# A fitted model's guesses (not first-principles results)

Calculations on the (114) surface of BaCdBi2 [I4/mmm] with ML-r2SCAN+rVV10 yield a surface energy of 0.63 J/m2. With ML-r2SCAN+rVV10, we obtain for the (121) surface of tetragonal MgBeSn2As4 [I-4] a surface energy of 0.88 J/m2.